Surrogate-model predictions

## cubic Ag(110) with a rhombohedral SrSn₂As₂(0001) overlayer
ML-r2SCAN+rVV10 results
interfacial work of separation: 1.03 J/m^2

## Cmcm YGe3(010) on Pm-3m SrTiO3(110)
ML-r2SCAN+rVV10 results
remark: this method failed a lab check: work of separation
interfacial work of separation: 1.5 J/m^2

## tetragonal Nb₃B₂(100) with a tetragonal Ir₃Si(101) overlayer
ML-r2SCAN+rVV10 results
interfacial work of separation: 5.43 J/m^2

## cubic RuAl(110) with a cubic La(111) overlayer
ML-r2SCAN+rVV10 results
interfacial work of separation: 3.41 J/m^2

## monoclinic YNbO₄(010) with a cubic Na₂Se(110) overlayer
ML-r2SCAN+rVV10 results
interfacial work of separation: 0.44 J/m^2

## P6/mmm NbB2(10-11) on I-42d ZnSnSb2(110)
ML-r2SCAN+rVV10 results
remark: this method failed a lab check: work of separation
interfacial work of separation: 1.31 J/m^2

## cubic Ag₂O(110) with a cubic LaTe(100) overlayer
ML-r2SCAN+rVV10 results
remark: this method failed a lab check: work of separation
interfacial work of separation: 3.18 J/m^2

## trigonal BeF₂(10-11) with a tetragonal WSi₂(110) overlayer
ML-r2SCAN+rVV10 results
remark: this method failed a lab check: work of separation
interfacial work of separation: 0.75 J/m^2

## tetragonal Ta₃B₂(110) with an orthorhombic CaAg(010) overlayer
ML-r2SCAN+rVV10 results
interfacial work of separation: 2.21 J/m^2

## orthorhombic Rh₂S₃(001) with a trigonal Ge₃N₄(10-10) overlayer
ML-r2SCAN+rVV10 results
interfacial work of separation: 1.92 J/m^2

## Cmcm YSi(111) on P-4m2 AlGaAs2(001) [zincblende (100)]
ML-r2SCAN+rVV10 results
remark: this method failed a lab check: work of separation
interfacial work of separation: 1.39 J/m^2

## cubic TiNiSn(110) with a cubic Al(110) overlayer
ML-r2SCAN+rVV10 results
remark: this method failed a lab check: work of separation
interfacial work of separation: 2.79 J/m^2

## tetragonal PbBrF(001) with an orthorhombic NaMgF₃(010) overlayer
ML-r2SCAN+rVV10 results
interfacial work of separation: 0.23 J/m^2

## cubic Cu(111) with a tetragonal Zr₅Te₄(100) overlayer
ML-r2SCAN+rVV10 results
interfacial work of separation: 1.14 J/m^2

## cubic YMg(110) with a cubic ZrRu(110) overlayer
ML-r2SCAN+rVV10 results
interfacial work of separation: 2.93 J/m^2

## cubic UO₃(110) with a tetragonal ZnAl₂Te₄(100) overlayer
ML-r2SCAN+rVV10 results
interfacial work of separation: 0.76 J/m^2